Predictions of a model fitted to DFT.

Calculations on PbNi(BiO3)2 (space group R-3) with ML-HSE06 yield an estimated bandgap of 2.52 eV.

Calculations on La0.5Y0.5Al0.25In0.75O3/CaZr0.75Ti0.25O3 on Ba0.5Pb0.5SnO3(001) with an ML model of a dielectric-dependent hybrid + spin-orbit coupling (remark: this method failed a lab check) yield a conduction-band offset (CaZr0.75Ti0.25O3 minus La0.5Y0.5Al0.25In0.75O3) of -0.67 eV.

With ML-r²SCAN, we obtain for TiCuSi (space group P-3m1) an estimated bandgap of 0.00 eV.

Calculations on InGaP2 (001) with a BaGe overlayer with ML-r²SCAN yield a specific interfacial energy of -0.43 J/m2.

Calculations on CuAlSn2 (space group Cmmm) with ML-r²SCAN yield a Drude plasma energy ħΩ_p of 7.69 eV.

With ML-r²SCAN, we obtain for Ba4ZnO5 (space group C2/m) a formation energy of -2.50 eV/atom.

With ML-r²SCAN, quasi-harmonic to first order, we obtain for Sc9Fe4Co14Si3Ru6 (space group I4/mmm) a r²SCAN orientation-averaged coefficient of linear thermal expansion at room temperature of 8.9 ppm/K.

Calculations on Na2LiCd3Sb3 (space group P2_12_12) with ML-HSE06 yield an estimated bandgap of 0.56 eV.

With ML-r²SCAN, we obtain for NaLiGa2S4 (space group I-4) an effective mass of holes of 1.22 m_0.

Calculations on crystalline Zr3AgN4 on top of a-HfO2, with 7 interfacial O atoms per nm² with ML-r²SCAN (remark: a learned potential made the glass) yield a work of separation W_sep without relaxation of 3.91 J/m2.

Calculations on the (010) surface of Ta3Al4TeIr8 (space group Pmm2) with ML-RPBE yield a RPBE-calculated adsorption energy E_ads for CO of -0.62 eV.

With ML-r²SCAN with HSE06 band edges, we obtain for Hf5Si3 on O-terminated diamond(001) (remark: this method failed a lab check) an n-type barrier height of 2.95 eV.